Machine-learning estimates for known or invented materials (not first-principles results)

1L arsenene/titanium diselenide; ML-r2SCAN+rVV10 with HSE06 band edges (remark: this method failed a lab check); Ec − EF at the interface: 1.67 eV
monolayer PbI2 on Pt3Sn(111); ML-r2SCAN+rVV10 with HSE06 band edges (remark: this method failed a lab check); Ec − EF at the interface: 0.56 eV
1L WSi2N4/platinum (100); ML-r2SCAN+rVV10 with HSE06 band edges (remark: this method failed a lab check); Ec − EF at the interface: 1.91 eV
1L tungsten disulfide/zirconium silicon sulfide; ML-r2SCAN+rVV10 with HSE06 band edges (remark: this method failed a lab check); Ec − EF at the interface: 1.09 eV